Estimates, from a fitted model

For each compound: ML-estimated fundamental band gap [eV]; ML-estimated Debye characteristic temperature [K]; ML-estimated bulk modulus K [GPa]
KAlSe2 = 3.54 191 21.9
Sr0.79Ba0.21Li2SnSe4 = 2.14 215 33.0
LaCu0.3Li0.7TeO = 2.43 270 63
Cu2CdGe0.97Si0.03SeS3 = 1.90 275 74
Cs0.2Li1.8ZnSnS4 = 2.84 299 41.2
NaGd(Te2O5)2 = 3.76 271 45.5
Na2SnBr4.9I1.1 = 2.29 129 12.6
CuC2I3N = 2.30 131 11.5
KSrC0.9I0.1O3F (P-6m2) = 5.91 334 49.3
Al2Tl2Mo2SeS7 = 1.85 205 27.2
Ba3Eu2Se4S16 = 1.84 205 30.2
Rb0.1Cs0.9PbI3 = 1.85 102 11.9
Li3Ga3Ge7Se20 = 2.49 216 29.9
KCl0.9F0.1 = 8.31 236 19.3
NaBaPSe4 = 2.73 175 22.8
Rb2Sb8Se3 = 1.15 152 20.4
FeAl2 = 0.20 596 134
Tl2Zn3Hg3Te7 = 0.91 144 31.4
Na3AsSe4 = 2.06 180 22.9
NaFeSe0.3W2O7.7 = 2.01 355 92
Fe0.76Ni0.19O = 2.08 474 163
Ru0.05Sb2Os0.95 = 0.26 326 131
Cs4Sr0.7Pb0.3Br6 = 4.86 120 12.2
ZnHBr = 4.79 176 15.4
Ca0.9Sr0.1AgAs = 0.54 264 66
Tl8S2.48Te12.52 = 0.78 120 21.0
KEuSi2O6 = 3.22 393 67
KZn2BiBr2O3 = 3.79 193 28.7
Co0.84Ni0.16TiO3 = 2.22 570 183
TaLaS0.32O3.68 = 3.26 385 134
Ba0.3Sr0.7Te = 3.32 193 35.0
SrBe2As2 = 1.36 393 69